Estimated by a model fitted to DFT

film of BaTiF6 (11-20) on SrN6 (113) by estimated r2SCAN+rVV10 -> ideal work of separation (W_sep) 0.54 J/m^2